crystal, symmetry, method, remark, result
Pb2MnSe4(10-2) surface, "P21/c, No. 14", ML-r2SCAN+rVV10, -, E_surf 0.36 J/m²
amorphous Ge70Ni20Ti10 oxide, -, ML-r2SCAN+rVV10, a learned potential made the glass, E 55 GPa